Crystal  Space group  Case  Theory  Remark  Result
O3 Ru1 Se1  C2/m, #12  dysprosium incorporated on the ruthenium sublattice  ML-HSE06  further charges may be stable; 4f levels left out  transition level ε(+/0) measured from the VBM 0.5 eV
CaZr4N5  I4/m  -  ML-r2SCAN  -  estimated band gap Eg 0.0 eV
monoclinic Mg14Zr8In35Fe4Rh  C2/m, #12  -  ML-r2SCAN  -  B0 66 GPa
orthorhombic LiAg2AuO3  Pmmn, #59  nitrogen incorporated on the oxygen sublattice (N_{O})  ML-r2SCAN with HSE06 band edges  further charges may be stable  transition level ε(0/-) measured from the VBM 1.3 eV
amorphous Co40Ni25Fe25P10  -  -  ML-r2SCAN  a learned potential made the glass; the modulus is about 15% above a fully relaxed glass's  elastic modulus (E) 145 GPa
monoclinic rhenium tribromide  C2/m, #12  -  ML-HSE06  -  estimated band gap Eg 1.4 eV
MnMg5  Cmmm  (111) surface  ML-r2SCAN  -  E_surf 0.9 J/m²
amorphous yttrium tantalum oxide (Y0.69Ta0.31O1.81)  -  -  ML-r2SCAN+rVV10  a learned potential made the glass  elastic modulus (E) 112 GPa